# Predictions of a model fitted to DFT for known or invented materials (not calculations)

* MoO₃ bilayer: ML-r²SCAN+rVV10 (remark: this method failed a lab check) interfacial work of separation 0.381 J m⁻²
* amorphous Al₁₉Te₁₄Se₆₇ (at.%): ML-DFT-HSE06 (remark: a learned potential made the glass) predicted Eg (without band tails) 1.74 eV
* AlAs0.875P0.125/ZnSe0.875Te0.125 on In0.1875Al0.8125As(001): ML-HSE06+SOC (remark: this method failed a lab check) Ec(ZnSe₀.₈₇₅Te₀.₁₂₅) - Ec(AlAs₀.₈₇₅P₀.₁₂₅) -0.06 eV
* Pb2NpO5 (P21/c): ML-r²SCAN+U conduction-band effective mass 9.6 m₀
* ZrSr₂O₄ (I4/mmm), rhodium incorporated on the zirconium sublattice (Rh(Zr)): ML-DFT-HSE06 (remark: further charges may be stable) (-1/0) CTL above the VBM 1.67 eV
* GeH₅FO₄PAl (P2₁2₁2₁): ML-r²SCAN+rVV10 hole effective mass 5.1 m₀
* amorphous As₁₇Sb₁₃Te₁₉Se₅₁ (at.%): an ML model of a learned potential density 4.90 g/cm^3
* Ti3Rh3SiP2 (P222): ML-DFT-r2SCAN bulk modulus B0 208 GPa
* Co₃HfLa₂C₃ (P4₂/mnm): ML-DFT-r2SCAN Drude plasma energy ħΩ_p 1.73 eV
* Al₀.₃₇₅Ga₀.₆₂₅As₀.₅₆₂₅Sb₀.₄₃₇₅/AlSb₀.₈₁₂₅As₀.₁₈₇₅ heterostructure on InP(110): ML-HSE06+SOC (remark: this method failed a lab check) Ev(Al₀.₃₇₅Ga₀.₆₂₅As₀.₅₆₂₅Sb₀.₄₃₇₅) - Ev(AlAs₀.₁₈₇₅Sb₀.₈₁₂₅) -0.12 eV
* TaNi₃/GaSb (001): ML-r²SCAN with HSE06 band edges (remark: this method failed a lab check) ΦBn 0.42 eV
* Ga₂Co₄MnHf (R3̄m): ML-DFT-r2SCAN modulus of elasticity in shear 91 GPa
* Hf3MoO9 (P-1), H on O's site: ML-r²SCAN+rVV10 with HSE06 band edges (remark: further charges may be stable) (0/+1) CTL above the VBM 2.75 eV
* Co₂Mg₃Y₂ (Cmmm), neutral cobalt-site vacancy (V(Co)), in the cobalt-rich limit: ML-DFT-r2SCAN formation energy E_f 0.71 eV
* Y2(PoO4)3 (P-1): ML-DFT-HSE06 predicted energy gap 2.18 eV
* ScCsO₂(011) (P2₁/m): ML-RPBE energy of hydrogen adsorption with the revised Perdew–Burke–Ernzerhof (RPBE) functional 0.40 eV